Estimated by a model fitted to DFT

| formula | space group | system | method | migration barrier [eV] |
|---|---|---|---|---|
| SiC | F-43m | In migration by the interstitial mechanism, 3C, charge +1 | surrogate r2SCAN | 2.14 |
| TiO2 | P42/mnm | Fe migration by the interstitial mechanism, rutile, charge +1 | ML-predicted r2SCAN | 0.54 |